YTbLi2Te4 in Cm, No. 8 by ML-r2SCAN+rVV10 → formation energy per atom -1.52 eV/atom
InPd6Pt in P4/mmm, No. 123 by ML-r²SCAN → formation energy per atom -0.23 eV/atom
Al4AuNi2Co in R-3m, No. 166 by ML-r²SCAN → formation energy per atom -0.52 eV/atom
GeH34C29 in P-1, No. 2 by ML-r2SCAN+rVV10 → formation energy per atom -0.01 eV/atom